These calculated values have been blurred a little, so none is exact.

Turning to N in place of As at the interface of In0.25Ga0.75As on GaAs(001) (0.78×10¹⁴ per cm²), the approximate r2SCAN meta-GGA shift of the VBO and CBO (In0.25Ga0.75As − GaAs) amounts to 0.00 eV.
This section concerns Pb_Ge or Pb_Si at the Ge/Si(111) interface (impurity sheet density 1.95×10¹⁴ cm⁻²), whose impurity-induced band-offset change (Ge minus Si) in approximate HSE06 hybrid DFT is about 0.0 eV.
As for the N-on-As or N-on-P substitutional defect at the interface of In0.5Ga0.5P on (001) GaAs (impurity sheet density 1.56×10¹⁴ cm⁻²), the shift of the VBO and CBO (In0.5Ga0.5P − GaAs) with approximate r2SCAN meta-GGA comes out at 0.02 eV.
The approximate HSE06 hybrid DFT number for the shift of the VBO and CBO (In0.5Ga0.5P − GaAs) of In0.5Ga0.5P on GaAs(001) with H incorporated interstitially at the interface (impurity sheet density 1.56×10¹⁴ cm⁻²) is about 0.02 eV.
The approximate HSE06 hybrid DFT number for the shift of the VBO and CBO (In0.5Ga0.5P − GaAs) of Sc in place of Ga or In at the interface of In0.5Ga0.5P on GaAs(001) (1.56×10¹⁴ per cm²) is about 0.00 eV.
Here the change in the band-edge discontinuities (silicon minus Si0.75Ge0.25) for the Si/Si0.75Ge0.25(001) heterostructure with C replacing an interfacial Ge or Si atom (impurity sheet density 1.66×10¹⁴ cm⁻²) (remark: the alloy is an ordered stand-in) is given by approximate r2SCAN meta-GGA as 0.0 eV.
